Machine-learning estimates, not calculations

{"formula": "fluorite-type calcium fluoride", "case": "Sb hopping between interstitial positions, +5 charge state", "xc": "ML-r²SCAN", "migration barrier [eV]": 3.05}
{"formula": "polar orthorhombic hafnia", "case": "P hopping between interstitial positions, +3 charge state", "xc": "estimated r²SCAN", "migration barrier [eV]": 1.6}
{"formula": "rutile germania", "case": "Co hopping between interstitial positions, +2 charge state", "xc": "ML-r²SCAN", "migration barrier [eV]": 0.51}
{"formula": "zincblende gallium phosphide", "case": "As hopping between interstitial positions, neutral", "xc": "estimated HSE", "migration barrier [eV]": 0.73}
{"formula": "ordered ferroelectric Hf₀.₅Zr₀.₅O₂", "case": "B hopping between interstitial positions, +1 charge state", "xc": "ML-estimated HSE", "migration barrier [eV]": 1.35}
{"formula": "zincblende indium phosphide", "case": "diffusion of In-site W via In vacancies, neutral", "xc": "ML-estimated r²SCAN", "migration barrier [eV]": 2.18}
{"formula": "zincblende zinc telluride", "case": "I hopping between interstitial positions, -1 charge state", "xc": "ML-estimated r²SCAN", "migration barrier [eV]": 1}
{"formula": "Ga2O3", "sg": "C2/m", "case": "C migration by the interstitial mechanism, β-phase, charge -2", "xc": "ML-r²SCAN", "migration barrier [eV]": 1.52}
{"formula": "θ-aluminum oxide", "case": "Nb hopping between interstitial positions, +5 charge state", "xc": "surrogate HSE", "migration barrier [eV]": 2.13}
{"formula": "ZnO", "sg": "P63mc", "case": "Ge migration by the vacancy mechanism, wurtzite, on Zn's site, paired with a vacancy of Zn, charge 0", "xc": "ML-HSE", "migration barrier [eV]": 1.69}
{"formula": "orthorhombic disilicon dinitride oxide", "case": "P hopping between interstitial positions, +5 charge state", "xc": "surrogate r²SCAN", "migration barrier [eV]": 2.21}
{"formula": "fluorite-type cobalt disilicide", "case": "diffusion of Si-site Cu via Si vacancies", "xc": "ML-estimated r²SCAN", "migration barrier [eV]": 1.71}
{"formula": "wurtzite aluminum nitride", "case": "Mo hopping between interstitial positions, neutral", "xc": "surrogate r²SCAN", "migration barrier [eV]": 2.19}
{"formula": "zincblende zinc selenide", "case": "P hopping between interstitial positions, +3 charge state", "xc": "ML-r²SCAN", "migration barrier [eV]": 1.09}
{"formula": "4H-silicon carbide", "case": "Hf hopping between interstitial positions, +1 charge state", "xc": "surrogate r²SCAN", "migration barrier [eV]": 2.19}
{"formula": "orthorhombic nickel monosilicide", "case": "diffusion of Ni-site Sr via Ni vacancies", "xc": "ML-r²SCAN", "migration barrier [eV]": 2.69}
{"formula": "Y3Al5O12", "sg": "Ia-3d", "case": "As migration by the interstitial mechanism, garnet, charge -1", "xc": "ML-r²SCAN", "migration barrier [eV]": 0.74}
{"formula": "anatase titanium dioxide", "case": "Ta hopping between interstitial positions, +3 charge state", "xc": "estimated r²SCAN", "migration barrier [eV]": 1.7}
{"formula": "orthorhombic yttrium fluoride", "case": "W hopping between interstitial positions, +1 charge state", "xc": "estimated r²SCAN", "migration barrier [eV]": 1.55}
{"formula": "bixbyite yttria", "case": "Ti hopping between interstitial positions, neutral", "xc": "ML-estimated r²SCAN", "migration barrier [eV]": 1.62}
{"formula": "zircon-type hafnium silicate", "case": "Ni hopping between interstitial positions, +1 charge state", "xc": "ML-estimated r²SCAN", "migration barrier [eV]": 0.47}
{"formula": "zincblende gallium antimonide", "case": "diffusion of Ga-site Sr via Ga vacancies, -2 charge state", "xc": "estimated HSE", "migration barrier [eV]": 2.25}
{"formula": "MgO", "sg": "Fm-3m", "case": "Cl migration by the vacancy mechanism, rock-salt, on O's site, paired with a vacancy of O, charge +3", "xc": "estimated r²SCAN", "migration barrier [eV]": 2.26}
{"formula": "Si", "sg": "Fd-3m", "case": "C migration by the vacancy mechanism, diamond-cubic, on Si's site, paired with a vacancy of Si, charge 0", "xc": "estimated HSE", "migration barrier [eV]": 2.51}
{"formula": "zincblende aluminum arsenide", "case": "Mo hopping between interstitial positions, +3 charge state", "xc": "surrogate HSE", "migration barrier [eV]": 1.92}
{"formula": "zincblende gallium arsenide", "case": "diffusion of As-site Cl via As vacancies, -1 charge state", "xc": "ML-predicted HSE", "migration barrier [eV]": 2.79}
{"formula": "cuprite copper(I) oxide", "case": "Si hopping between interstitial positions, +4 charge state", "xc": "ML-predicted r²SCAN", "migration barrier [eV]": 1.09}
{"formula": "tetragonal zirconium dioxide", "case": "Ni hopping between interstitial positions, neutral", "xc": "ML-estimated r²SCAN", "migration barrier [eV]": 1.24}
{"formula": "hcp titanium", "case": "diffusion of Ti-site Bi via Ti vacancies", "xc": "surrogate r²SCAN", "migration barrier [eV]": 0.75}
{"formula": "LaAlO3", "sg": "R-3c", "case": "Br migration by the interstitial mechanism, rhombohedral, charge +1", "xc": "surrogate HSE", "migration barrier [eV]": 1.45}
{"formula": "rocksalt tantalum carbide", "case": "diffusion of C-site Ga via C vacancies", "xc": "surrogate r²SCAN", "migration barrier [eV]": 4.24}
{"formula": "SnO2", "sg": "P42/mnm", "case": "Y migration by the vacancy mechanism, rutile, on Sn's site, paired with a vacancy of Sn, charge -5", "xc": "surrogate r²SCAN", "migration barrier [eV]": 2.82}